Approximate values: calculated results with some random noise added.

In the case of R-3m Ge4As2Te7(0001) on P4/nmm LaOF(101), the conduction band offset ΔE_c (positive if lower in LaOF) from approximate r²SCAN+rVV10 with HSE06 band edges is about -3.5 eV.
Using approximate r²SCAN+rVV10 with HSE06 band edges, we find that the conduction band offset ΔE_c (positive if lower in LaSeF) for P63/mmc MoS2(0001) on P63/mmc LaSeF(0001) is -1.7 eV.
Within approximate r²SCAN+rVV10 with HSE06 band edges, the conduction band offset ΔE_c (positive if lower in Ba2ZnBi2) for a tetragonal MgF2(110)/orthorhombic Ba2ZnBi2(110) heterostructure comes to about 1.90 eV.
Property: conduction band offset ΔE_c (positive if lower in Se); system: a tetragonal K2PdCl4(111)/trigonal Se(10-10) heterostructure; approximate r²SCAN+rVV10 with HSE06 band edges value: -0.3 eV.
For P63mc GaN(0001)A on Fm-3m CaF2(111), approximate r²SCAN+rVV10 with HSE06 band edges gives the conduction band offset ΔE_c (positive if lower in CaF2) as about -4.04 eV.
As for a trigonal Te(10-10)/TiO2(100) [P4_2/mnm] heterostructure, the conduction band offset ΔE_c (positive if lower in TiO2) with approximate r²SCAN+rVV10 with HSE06 band edges comes out at about 0.02 eV.
We report the approximate r²SCAN+rVV10 with HSE06 band edges conduction band offset ΔE_c (positive if lower in BaO2) for an orthorhombic Ca2Sn(001)/tetragonal BaO2(001) heterostructure as -1.6 eV.
